Sc11VW12O48 in P2/m | ML-r2SCAN+U | Curie Weiss temperature: -2 K
Na2ScReN4 in Pmn21 | ML-r2SCAN meta-GGA | cohesive energy: 4.95 eV/atom
Bi2(SO4)3 in R-3 | ML-r2SCAN meta-GGA | predicted least direct gap: 4.95 eV
Ba3AsP in P2_1/c, 300 K | ML-r2SCAN+rVV10 | median lifetime (heat carriers): 8.5 ps
LaSc2MgCu4 in I-4m2 | ML-r2SCAN meta-GGA | hydrostatic bulk modulus: 72 GPa
Mg(AsF6)2 in P-4m2 | ML-r2SCAN with spin–orbit coupling | r2SCAN gap with the coupling: 6.15 eV
Y2O2Te in I4/mmm | ML-r2SCAN shifted to the HSE06 gap | refractive index at 589 nm (across c): 2.87
Tm3Ga2As3Ru in P1 | ML-r2SCAN meta-GGA | Debye temperature: 308 K
tantalum(110) (Im-3m) deposited on gold(110) (Fm-3m), fit 4 | ML-r2SCAN+rVV10 | contact potential: -0.15 eV
Sr3Ni2Ga3 in C2/m | ML-r2SCAN meta-GGA | interband ε2 (2 eV): 10.9
Cr(110) on Y2SiO5(−111) (X2 oxyorthosilicate structure) | ML-r2SCAN+rVV10 (remark: this method failed a lab check) | work of adhesion (at most twice the metal's surface energy): 1.58 J/m²
LuCuAs3 in C2/m | ML-r2SCAN+U+rVV10 | density: 7.87 g/cm³
Ta5Cu in Cmmm | ML-r2SCAN meta-GGA | plasmonic quality −ε1/ε2 at 633 nm: 0.34
RhGaO3 in R-3c | ML-r2SCAN meta-GGA | hole mass (in the ab plane): 3.3 m_e
CaGaAlSe4 in Ama2 | ML-r2SCAN+rVV10 and HSE06 | largest shear d: 8.8 pC/N
CdAlAsTe in R3m | ML-r2SCAN+rVV10 and r2SCAN | strongest infrared line's intensity: 581 km/mol